Machine-learning estimates, not calculations

ZrW$_{2}$(111)/ScSe(100) stack by estimated r2SCAN+rVV10 => interfacial work of separation 2.31 J/m^2
TeO2(100) on top of Ag2BaSnSe4(001) by estimated r2SCAN+rVV10 => interfacial work of separation 0.33 J/m^2
R-3m PtCoO2(0001) on I4/mmm Hf3Te2(001) by estimated r2SCAN+rVV10 => interfacial work of separation 2.31 J/m^2
Fddd TiGe2(010) on Fm-3m BaF2(110) by estimated r2SCAN+rVV10 (remark: this method failed a lab check: work of separation) => interfacial work of separation 0.58 J/m^2
Pd$_{3}$B(001)/Pd$_{7}$Se$_{2}$(001) stack by estimated r2SCAN+rVV10 => interfacial work of separation 2.66 J/m^2
P-4m2 Si3Ge(110) [diamond structure (100)] on Pca21 Bi2MoO6(110) by estimated r2SCAN+rVV10 => interfacial work of separation 1.25 J/m^2
Tm$_{2}$O$_{2}$S(0001)/KLaO$_{2}$(0001) stack by estimated r2SCAN+rVV10 => interfacial work of separation 0.41 J/m^2
Pm-3m MgPd(111) on P-3m1 NiTe2(0001) by estimated r2SCAN+rVV10 => interfacial work of separation 1.72 J/m^2
Im-3m Mo(110) on Cmce CoGe2(110) by estimated r2SCAN+rVV10 => interfacial work of separation 4.23 J/m^2
V(100)/Ni$_{3}$Sn$_{4}$(001) stack by estimated r2SCAN+rVV10 => interfacial work of separation 3.17 J/m^2
CuGaSe$_{2}$(103)/AlAs(110) stack by estimated r2SCAN+rVV10 => interfacial work of separation 0.87 J/m^2
BaHfN$_{2}$(001)/NaBr(110) stack by estimated r2SCAN+rVV10 => interfacial work of separation 0.41 J/m^2
Pm-3m TbZn(110) on P63/mmc Ti(10-10) by estimated r2SCAN+rVV10 => interfacial work of separation 3.05 J/m^2
Ti$_{2}$Se(100)/V$_{3}$Sb(100) stack by estimated r2SCAN+rVV10 => interfacial work of separation 3.24 J/m^2
P4/nmm LaSF(101) on Fm-3m CaF2(110) by estimated r2SCAN+rVV10 => interfacial work of separation 0.66 J/m^2
BaAg$_{5}$(0001)/Cs$_{2}$PtC$_{2}$(10$\bar{1}$0) stack by estimated r2SCAN+rVV10 (remark: this method failed a lab check: work of separation) => interfacial work of separation 0.41 J/m^2
PrMg(100)/cubic GeTe(100) stack by estimated r2SCAN+rVV10 (remark: this method failed a lab check: work of separation) => interfacial work of separation 2.29 J/m^2
YPt$_{2}$(111)/LaMg$_{3}$(111) stack by estimated r2SCAN+rVV10 => interfacial work of separation 3.34 J/m^2
PtSi(100)/Ni$_{2}$Ge(100) stack by estimated r2SCAN+rVV10 => interfacial work of separation 2.72 J/m^2
NbAs(103)/FePt(001) stack by estimated r2SCAN+rVV10 => interfacial work of separation 3.31 J/m^2
Zr-terminated SrZrO$_{3}$(010)/La(001) interface by estimated r2SCAN+rVV10 (remark: this method failed a lab check: a work of adhesion's change between two substrates) => interfacial work of separation 1.67 J/m^2
YNiSb(110)/Ga$_{2}$AsP(112) [zincblende (110)] stack by estimated r2SCAN+rVV10 => interfacial work of separation 1.46 J/m^2
Fm-3m InTe(111) on Im-3m W(110) by estimated r2SCAN+rVV10 => interfacial work of separation 2.18 J/m^2
I4/m Zr5Te4(100) on Pm-3m HoTl(110) by estimated r2SCAN+rVV10 => interfacial work of separation 1.22 J/m^2
Mg-terminated KMgF$_{3}$(001)/Re(0001) interface by estimated r2SCAN+rVV10 (remark: this method failed a lab check: a work of adhesion's change between two substrates) => interfacial work of separation 0.54 J/m^2
Ti$_{3}$Al(0001)/MgAl$_{2}$Se$_{4}$(0001) stack by estimated r2SCAN+rVV10 (remark: this method failed a lab check: work of separation) => interfacial work of separation 0.75 J/m^2
Fe$_{3}$Al$_{2}$Si$_{4}$(010)/Co$_{2}$MnAl(110) stack by estimated r2SCAN+rVV10 => interfacial work of separation 3.43 J/m^2
Ta$_{5}$Ge$_{3}$(110)/Ag(110) stack by estimated r2SCAN+rVV10 => interfacial work of separation 2.54 J/m^2
Sr$_{3}$SnO(100)/Ru(10$\bar{1}$1) stack by estimated r2SCAN+rVV10 => interfacial work of separation 2.42 J/m^2
CoSi(100)/Al(100) stack by estimated r2SCAN+rVV10 => interfacial work of separation 2.78 J/m^2
OsAl$_{2}$(001)/InTaO$_{4}$(010) stack by estimated r2SCAN+rVV10 => interfacial work of separation 2.34 J/m^2
NbSe$_{2}$(0001)/MgRh$_{2}$O$_{4}$(111) stack by estimated r2SCAN+rVV10 (remark: this method failed a lab check: work of separation) => interfacial work of separation 1.51 J/m^2